# Neural-network predictions for possibly hypothetical materials

Compound; Symmetry; Theory; Remark; Result
1L MoSe₂/a-ScTaO₄ interface; -; ML-r2SCAN with hybrid band edges; "a learned potential made the glass; this method failed a lab check"; electron barrier 1.35 eV
GeO₂(0001) (quartz type)/Ba(110) interface; -; ML-r2SCAN+rVV10 with HSE06 band edges; -; electron barrier 0.26 eV
interface between NbO and InP(110); -; ML-r2SCAN; -; interface energy -0.30 J/m²
LaY6ScN8; Pm-3m; ML-r2SCAN; -; predicted band gap 0.31 eV
MgSe/InAs heterostructure, strained to GaSb (001); -; ML-HSE06 + SOC; this method failed a lab check; electron barrier from the first layer into the second -1.33 eV
MgF₂(100) (P4₂/mnm) on top of TmOI(001) (P4/nmm); -; ML-r2SCAN+rVV10 with HSE06 band edges; 4f levels left out; valence offset (film less substrate) -4.99 eV
Na₉Co₂Ag₃O₁₂; P6₃mc; ML-r2SCAN; -; mean electron mass 5.9 m_e
Eu₅As₃H; P6₃/mcm; ML-r2SCAN+rVV10; -; energy of formation -1.27 eV/atom